Crystal  Space group  System  Functional  Remark  Result
francium silver fluoride (FrAgF2)  P-4, tetragonal  -  ML-DFT-r2SCAN  -  predicted least direct gap with spin-orbit coupling 2.5 eV
copper magnesium niobium oxide (CuMgNbO4)  Cmcm, orthorhombic  zinc-on-copper substitution (Zn_Cu), in the growth that favours it most  ML-r²SCAN with HSE06 band edges  further charges may be stable  formation energy with Fermi level at valence band top (charge +1) -0.2 eV
yttrium nickel aluminum oxide (Y3NiAlO7)  P6_3, hexagonal  -  ML-DFT-HSE06  -  refractive index 1.9
ErBi2O4Br  P4/mmm, tetragonal  -  ML-DFT-r2SCAN  -  highest phonon frequency 577 cm-1
manganese chromium tantalum oxide (Mn2CrTaO6)  R32, rhombohedral  -  ML-r²SCAN+U  -  largest atomic moment 4 μB
nickel aluminum chromium oxide (NiAlCrO4)  Imma, orthorhombic  -  ML-r²SCAN+U and HSE06  -  ionic permittivity 5
U-Co-Ga compound UCo2Ga  P6_3/mmc, hexagonal  -  ML-DFT-r2SCAN  -  vibrational free energy (100 K) 21 meV/atom
Rh-Al compound RhAl2  Cmmm, orthorhombic  -  ML-DFT-r2SCAN  -  resistivity times mean free path along best axis 11 ×10⁻¹⁶ Ω m²
RbSbGeTe3  P3m1, trigonal  -  ML-r²SCAN+rVV10  -  cohesive energy 2.9 eV/atom
ScAg2AsS4  P2/m, monoclinic  -  ML-r²SCAN shifted to the HSE06 gap  -  efficiency of an ideal solar cell 0.5 μm thick by direct absorption 10 %
AcZn9Fe6Pt15  I4/mmm  -  ML-DFT-r2SCAN  -  reflectance (550 nm) 57 %
Ni4GeO6  C2/m, monoclinic  at 300 K  ML-r²SCAN+U+rVV10  -  lattice thermal conductivity (c) 18 W/(m K)